Machine-learning estimates, not calculations

At the surrogate r2SCAN+rVV10 level, R-3m HgIn(01-12) on Pm-3m NiAl(110) shows a work of separation per unit area of 1.67 J/m^2. At the surrogate r2SCAN+rVV10 level, cubic CdS(110) deposited on Na₂Te(110) shows a work of separation per unit area of 0.53 J/m^2. According to surrogate r2SCAN+rVV10, PtAl(110) deposited on RbLuS₂(0001) (remark: this method failed a lab check: work of separation) has a work of separation per unit area of 0.39 J/m^2. At the surrogate r2SCAN+rVV10 level, PrMg(100) deposited on V(100) shows a work of separation per unit area of 2.66 J/m^2. According to surrogate r2SCAN+rVV10, P4/mmm MnPd(001) on P-3m1 Sc2C(0001) has a work of separation per unit area of 2.98 J/m^2. According to surrogate r2SCAN+rVV10, LaOS(111) deposited on BiSe₂(101̄) has a work of separation per unit area of 0.88 J/m^2. According to surrogate r2SCAN+rVV10, CuS₂(100) deposited on CoPt(001) has a work of separation per unit area of 2.84 J/m^2. At the surrogate r2SCAN+rVV10 level, InPO₄(001) deposited on Bi₂SiO₅(110) shows a work of separation per unit area of 1.42 J/m^2.